Task: estimate the ML-r2SCAN+rVV10 result for RbLaMgSe3 [Cmcm].
Answer: predicted band gap 2.90 eV

Task: estimate the ML model of a dielectric-dependent hybrid+SOC result for the K0.5Ag0.5Ta0.75Nb0.25O3/LaSc0.5Ga0.5O3 heterojunction on BaHf0.75Sn0.25O3(001) (remark: this method failed a lab check).
Answer: conduction band offset ΔEc (positive if lower in the first layer) 2.72 eV